Surrogate-model predictions

Formula	Space group	Case	Method	Remark	Result
bixbyite In2O3	Ia-3	single Lu atom replacing In and an extra O atom between lattice sites side by side	surrogate HSE06	shallow levels aren't counted	E_C − ε(0/-2) 0.13 eV
zircon-type HfSiO4	-	Sn in place of one Si atom beside Re replacing a Hf atom	estimated HSE06	shallow levels aren't counted	CBM-referenced depth of ε(+3/+2) 5.54 eV